Estimates for ideal, clean interfaces

{"formula": "P42/mnm IrO2(110) on Fm-3m LiH(100)", "xc": "estimated r²SCAN+rVV10", "remark": "this method failed a lab check: work of separation", "work of separation [J/m²]": 2.55}
{"formula": "Cu2GeTe3(010) (Imm2)/YNi2(110) (Fd-3m) stack", "xc": "estimated r²SCAN+rVV10", "work of separation [J/m²]": 2.47}
{"formula": "TlSe(211) (I4/mcm)/Ga2O3(100) (C2/m) stack", "xc": "estimated r²SCAN+rVV10", "work of separation [J/m²]": 0.39}
{"formula": "C2/c Ta2O5(110) on R-3c GaF3(01-12)", "xc": "estimated r²SCAN+rVV10", "work of separation [J/m²]": 0.68}
{"formula": "Fm-3m K2S(111) on Fm-3m K2Se(111)", "xc": "estimated r²SCAN+rVV10", "work of separation [J/m²]": 0.53}
{"formula": "NbSi2(0001) (P6222)/Y5Ge3(0001) (P63/mcm) stack", "xc": "estimated r²SCAN+rVV10", "work of separation [J/m²]": 2.65}
{"formula": "ThTe(111) (Pm-3m)/Mg3Sb2(0001) (P-3m1) stack", "xc": "estimated r²SCAN+rVV10", "remark": "this method failed a lab check: work of separation", "work of separation [J/m²]": 1.47}
{"formula": "LaOBr(001) (P4/nmm)/CuRhO2(01-12) (R-3m) stack", "xc": "estimated r²SCAN+rVV10", "work of separation [J/m²]": 0.6}
{"formula": "TaSi2(10-10) (P6422)/Y6WO12(01-12) (R-3) stack", "xc": "estimated r²SCAN+rVV10", "remark": "this method failed a lab check: work of separation", "work of separation [J/m²]": 1.96}
{"formula": "FeNi3(110) (Pm-3m)/Pt(100) (Fm-3m) stack", "xc": "estimated r²SCAN+rVV10", "work of separation [J/m²]": 4.74}
{"formula": "YSi2(101) (I41/amd)/Ir(100) (Fm-3m) stack", "xc": "estimated r²SCAN+rVV10", "work of separation [J/m²]": 4.88}
{"formula": "Pm-3m YPt3(100) on Pm-3m PdCu3(100)", "xc": "estimated r²SCAN+rVV10", "work of separation [J/m²]": 3.98}
{"formula": "Sr2SnS4(100) (Ama2)/ZnO2H2(001) (P212121) stack", "xc": "estimated r²SCAN+rVV10", "work of separation [J/m²]": 0.72}
{"formula": "Zr3AlN(021) (Cmcm)/BaAg2(011) (Imma) stack", "xc": "estimated r²SCAN+rVV10", "work of separation [J/m²]": 1.8}
{"formula": "ZrTe(10-11) (P-6m2)/LaMg3(110) (Fm-3m) stack", "xc": "estimated r²SCAN+rVV10", "work of separation [J/m²]": 1.83}
{"formula": "Pnma LaYO3(100) on R-3m B6P(10-11)", "xc": "estimated r²SCAN+rVV10", "work of separation [J/m²]": 2.62}
{"formula": "VNi3(001) (I4/mmm)/CaMg2N2(10-11) (P-3m1) stack", "xc": "estimated r²SCAN+rVV10", "remark": "this method failed a lab check: work of separation", "work of separation [J/m²]": 2.1}
{"formula": "CaMoO4(112) covered by Al(111)", "xc": "estimated r²SCAN+rVV10", "remark": "this method failed a lab check: a work of adhesion's change between two substrates", "work of separation [J/m²]": 0.64}
{"formula": "Ba2ZrO4(001) (I4/mmm)/CaCl2(010) (Pnnm) stack", "xc": "estimated r²SCAN+rVV10", "work of separation [J/m²]": 0.42}
{"formula": "I4/mmm NbGa3(112) on Fm-3m Pt(110)", "xc": "estimated r²SCAN+rVV10", "work of separation [J/m²]": 4.36}
{"formula": "Pm-3m YMg(110) on R-3c LaAlO3(11-20)", "xc": "estimated r²SCAN+rVV10", "remark": "this method failed a lab check: work of separation", "work of separation [J/m²]": 2.38}
{"formula": "Bi(01-12) (R-3m)/YPO4(110) (I41/amd) stack", "xc": "estimated r²SCAN+rVV10", "remark": "this method failed a lab check: work of separation", "work of separation [J/m²]": 0.29}
{"formula": "I41md TaAs(103) on Fm-3m SrTe(100)", "xc": "estimated r²SCAN+rVV10", "remark": "this method failed a lab check: work of separation", "work of separation [J/m²]": 0.46}
{"formula": "GaP(111)B (F-43m)/K2O(111) (Fm-3m) stack", "xc": "estimated r²SCAN+rVV10", "work of separation [J/m²]": 1.45}